C7H8BrSr3O4 (Cc) was studied in ML-r²SCAN+rVV10 shifted to the HSE06 gap, where its onset of direct absorption at 10 per μm equals 5.05 eV.
K3Sc2SbSe6 (P-1) was studied in ML-r²SCAN+rVV10 shifted to the HSE06 gap, where its onset of direct absorption at 10 per μm equals 2.86 eV.
magnesium bismuth oxide (Mg4Bi6O13) (Amm2) was studied in ML-r²SCAN shifted to the HSE06 gap, where its onset of direct absorption at 10 per μm equals 4.05 eV.
Within ML-r²SCAN shifted to the HSE06 gap, Cu4CoGe2S7 (R3) is found to have an onset of direct absorption at 10 per μm of 1.89 eV.
Within ML-r²SCAN+rVV10 shifted to the HSE06 gap, Rb3Y3CoBr14 (P21) is found to have an onset of direct absorption at 10 per μm of 5.07 eV.
Within ML-r²SCAN+rVV10 shifted to the HSE06 gap, HgPSe2S (P-1) is found to have an onset of direct absorption at 10 per μm of 3.03 eV.
sodium potassium silver hydride (NaKAgH3) (Fd-3) was studied in ML-r²SCAN shifted to the HSE06 gap, where its onset of direct absorption at 10 per μm equals 3.84 eV.
C5H7NO5S (P21/c) was studied in ML-r²SCAN+rVV10 shifted to the HSE06 gap, where its onset of direct absorption at 10 per μm equals 4.34 eV.
RbScSiO4 (P21/m) was studied in ML-r²SCAN shifted to the HSE06 gap, where its onset of direct absorption at 10 per μm equals 6.93 eV.
Within ML-r²SCAN+rVV10 shifted to the HSE06 gap, C26H20Ba2F8N8Pd (P-1) is found to have an onset of direct absorption at 10 per μm of 4.60 eV.
Ti10H26Cl2CuN6O8 (P-1) was studied in ML-r²SCAN+rVV10 shifted to the HSE06 gap, where its onset of direct absorption at 10 per μm equals 2.74 eV.
Rb3Dy2TlSbCl13 (R-3) was studied in ML-r²SCAN shifted to the HSE06 gap+SOC, where its onset of direct absorption at 10 per μm equals 3.99 eV.
Within ML-r²SCAN shifted to the HSE06 gap, potassium magnesium oxide (K2MgO2) (P21/c) is found to have an onset of direct absorption at 10 per μm of 5.12 eV.
LiYb(SiN2)2 (Pbcn) was studied in ML-r²SCAN shifted to the HSE06 gap, where its onset of direct absorption at 10 per μm equals 3.56 eV.
Ca7Zr22Ge2O48 (Cmmm) was studied in ML-r²SCAN shifted to the HSE06 gap, where its onset of direct absorption at 10 per μm equals 2.84 eV.
Cs2KSbS4 (I-42m) was studied in ML-r²SCAN+rVV10 shifted to the HSE06 gap, where its onset of direct absorption at 10 per μm equals 4.01 eV.